Machine-learning estimates, not calculations

1. Ti2AlN(10-10) [P63/mmc]/NbAs2(10-1) [C2/m] junction: surrogate r2SCAN+rVV10 ideal work of separation (W_sep) 1.55 J/m²
2. Ti3AlN(110) [Pm-3m]/Ti5Si3(10-10) [P63/mcm] junction: surrogate r2SCAN+rVV10 ideal work of separation (W_sep) 4.5 J/m²
3. Pt(111) on B-ended Ta2B(001) (CuAl2 structure): surrogate r2SCAN+rVV10 (remark: this method has passed no lab check, and failed one on pairs that react) separation work 4.8 J/m²
4. Pmmn Cu3Sn(021) on P4/nmm PaAs2(001): surrogate r2SCAN+rVV10 ideal work of separation (W_sep) 1.42 J/m²
5. R-3m PtTe(0001) on Pm-3m TbHg(111): surrogate r2SCAN+rVV10 ideal work of separation (W_sep) 2.12 J/m²
6. CoSi2(110) (fluorite type) covered by Tl(0001): surrogate r2SCAN+rVV10 (remark: this method has passed no lab check, and failed one on pairs that react) separation work 1.45 J/m²
7. I4/mmm Ca4As2O(001) on P4/nmm Ba2OTe(001): surrogate r2SCAN+rVV10 ideal work of separation (W_sep) 0.38 J/m²
8. SrMg2Sb2(0001) [P-3m1]/GaF3(11-20) [R-3c] junction: surrogate r2SCAN+rVV10 ideal work of separation (W_sep) 0.95 J/m²
9. Fe(110) [Im-3m]/KMgH3(110) [Pm-3m] junction: surrogate r2SCAN+rVV10 (remark: this method failed a lab check: work of separation) ideal work of separation (W_sep) 1.79 J/m²
10. LiAlGe(110) [F-43m]/LaSb5O12(10-14) [R-3m] junction: surrogate r2SCAN+rVV10 ideal work of separation (W_sep) 1.7 J/m²
11. Al(100) [Fm-3m]/Cu2ZnSnSe4(100) [I-4] junction: surrogate r2SCAN+rVV10 (remark: this method failed a lab check: work of separation) ideal work of separation (W_sep) 1.38 J/m²
12. ScSe(100) [Fm-3m]/PtSb(10-10) [P63/mmc] junction: surrogate r2SCAN+rVV10 ideal work of separation (W_sep) 1.13 J/m²